Crystal, Method, Density [g/cm³]
amorphous As27Ta12Ge6Te32Se23, an ML model of a learned potential, 5.11
a-Si15As25Sb5Se55, an ML model of a learned potential, 3.82
a-Al0.57Y0.23Mg0.2O0.868N0.355, an ML model of a learned potential, 3.60
a-Si0.84Ti0.16O1.455N0.364, an ML model of a learned potential, 2.55